Estimated by a model fitted to DFT

Task: estimate the estimated HSE result for antisite O on the Cu sublattice paired with Ca on the Cu site in red copper oxide (Cu2O) (space group Pn-3m, cubic) (remark: shallow levels aren't counted).
Answer: transition level below conduction band (+1/0) 1.35 eV

Task: estimate the estimated HSE result for an interstitial Mn atom paired with Sn on the Al site in 2H-aluminium nitride (remark: shallow levels aren't counted).
Answer: transition level below conduction band (+4/+3) 5.45 eV

Q: What does estimated HSE give for an interstitial Ni atom paired with Si on the O site in ceria (ceric oxide) (remark: shallow levels aren't counted)?
A: The transition level below conduction band (+6/+4) is 1.81 eV.

Q: What does ML-predicted HSE give for a B-site vacancy paired with F on the N site in zinc-blende boron nitride (remark: shallow levels aren't counted)?
A: The transition level below conduction band (0/-1) is 2.57 eV.

Task: estimate the estimated HSE result for a substitutional As dopant paired with a substitutional Ag dopant in diamond-cubic germanium (space group Fd-3m, cubic) (remark: shallow levels aren't counted).
Answer: transition level below conduction band (0/-1) 0.41 eV

Q: What does ML-HSE give for Te on the O site paired with Si on the O site in monoclinic gallium sesquioxide (remark: shallow levels aren't counted)?
A: The transition level below conduction band (+4/+2) is 2.23 eV.

Q: What does ML-estimated HSE give for C on Se's site next to Mg on Zn's site in zinc-blende ZnSe (space group F-43m) (remark: shallow levels aren't counted)?
A: The transition level below conduction band (0/-1) is 1.8 eV.

Task: estimate the ML-estimated HSE result for Be on Si's site next to a vacancy of O in alpha-quartz SiO2 (space group P3221) (remark: shallow levels aren't counted).
Answer: transition level below conduction band (+1/0) 6.08 eV

Task: estimate the ML-predicted HSE result for Sr on the Ti site paired with Mg on the Ti site in rutile titanium(IV) oxide (remark: shallow levels aren't counted).
Answer: transition level below conduction band (-2/-4) 2.4 eV

Q: What does ML-estimated HSE give for Si on the Hf site paired with antisite O on the Zr sublattice in ordered Hf0.5Zr0.5O2 (space group Pc, monoclinic) (modeled as an ordered alloy) (remark: shallow levels aren't counted)?
A: The transition level below conduction band (-1/-2) is 2.33 eV.

Q: What does surrogate HSE give for an interstitial C atom paired with Ge on the Zr site in m-zirconium(IV) oxide (remark: shallow levels aren't counted)?
A: The transition level below conduction band (0/-2) is 1.55 eV.

Task: estimate the ML-predicted HSE result for Al on Ge's site next to In on Ge's site in α-quartz GeO2 (space group P3121) (remark: shallow levels aren't counted).
Answer: transition level below conduction band (+1/0) 4.66 eV

Task: estimate the estimated HSE result for an interstitial F atom paired with Mg on the Si site in 4H-carborundum (space group P63mc, hexagonal) (remark: shallow levels aren't counted).
Answer: transition level below conduction band (-1/-3) 0.86 eV

Q: What does surrogate HSE give for P on Si's site next to interstitial C in diamond cubic Si (space group Fd-3m) (remark: shallow levels aren't counted)?
A: The transition level below conduction band (+1/0) is 0.57 eV.

Q: What does ML-predicted HSE give for an O-site vacancy paired with Mn on the Hf site in monoclinic hafnium(IV) oxide (remark: shallow levels aren't counted)?
A: The transition level below conduction band (0/-1) is 1.56 eV.

Task: estimate the estimated HSE result for O on the N site paired with Al on the Si site in β-trisilicon tetranitride (remark: shallow levels aren't counted).
Answer: transition level below conduction band (0/-2) 0.99 eV

Task: estimate the ML-HSE result for an interstitial Li atom paired with Cd on the Al site in α-aluminum(III) oxide (space group R-3c, rhombohedral) (remark: shallow levels aren't counted).
Answer: transition level below conduction band (0/-2) 0.35 eV

Q: What does estimated HSE give for an interstitial Cr atom paired with Sr on the La site in rhombohedral lanthanum aluminium oxide (space group R-3c, rhombohedral) (remark: shallow levels aren't counted)?
A: The transition level below conduction band (+1/0) is 2.48 eV.

Q: What does ML-HSE give for an interstitial Ni atom paired with Ag on the Ti site in tetragonal strontium titanium trioxide (remark: shallow levels aren't counted)?
A: The transition level below conduction band (+1/-1) is 2.17 eV.

Task: estimate the ML-estimated HSE result for Fe on Zn's site next to Sn on Zn's site in wurtzite ZnO (space group P63mc) (remark: shallow levels aren't counted).
Answer: transition level below conduction band (+3/+2) 1.67 eV

Q: What does ML-HSE give for a substitutional vanadium dopant paired with a substitutional N dopant in cubic diamond (carbon) (remark: shallow levels aren't counted)?
A: The transition level below conduction band (+1/0) is 2.93 eV.

Q: What does ML-HSE give for vanadium on the Si site paired with Sb on the Ge site in zinc-blende Si0.5Ge0.5 (modeled as an ordered alloy) (remark: shallow levels aren't counted)?
A: The transition level below conduction band (+1/0) is 0.86 eV.

Task: estimate the ML-estimated HSE result for a W-site vacancy paired with As on the Se site in 2H-tungsten(IV) selenide (remark: shallow levels aren't counted).
Answer: transition level below conduction band (0/-1) 1.06 eV

Q: What does ML-predicted HSE give for Ag on Ga's site next to a vacancy of Zn in InGaZnO4 (space group P2/m) (an ordered alloy) (remark: shallow levels aren't counted)?
A: The transition level below conduction band (-1/-3) is 1.15 eV.

Q: What does ML-estimated HSE give for an interstitial Mn atom paired with La on the Zr site in zircon (ZrSiO4) (remark: shallow levels aren't counted)?
A: The transition level below conduction band (+3/+2) is 5.07 eV.

Q: What does ML-predicted HSE give for Si on the Y site paired with B on the Y site in cubic yttrium sesquioxide (remark: shallow levels aren't counted)?
A: The transition level below conduction band (-2/-3) is 0.21 eV.

Q: What does ML-estimated HSE give for an interstitial vanadium atom paired with an interstitial Cu atom in zinc-blende gallium monophosphide (remark: shallow levels aren't counted)?
A: The transition level below conduction band (+3/+2) is 2.02 eV.

Task: estimate the ML-predicted HSE result for Mg on the Al site paired with C on the As site in zinc-blende aluminium arsenide (remark: shallow levels aren't counted).
Answer: transition level below conduction band (-1/-2) 1.89 eV

Task: estimate the ML-predicted HSE result for a vacancy of As next to interstitial Cr in cubic BAs (space group F-43m) (remark: shallow levels aren't counted).
Answer: transition level below conduction band (0/-1) 0.35 eV

Q: What does ML-predicted HSE give for an interstitial Mn atom paired with Ba on the In site in cubic indium monophosphide (space group F-43m, cubic) (remark: shallow levels aren't counted)?
A: The transition level below conduction band (+1/0) is 0.51 eV.

Task: estimate the surrogate HSE result for Be on Mo's site next to Si on Mo's site in 2H-MoS2 (space group P63/mmc) (remark: shallow levels aren't counted).
Answer: transition level below conduction band (0/-1) 1.13 eV

Task: estimate the estimated HSE result for an interstitial Co atom paired with Hf on the La site in A-lanthanum sesquioxide (remark: shallow levels aren't counted).
Answer: transition level below conduction band (-1/-2) 0.35 eV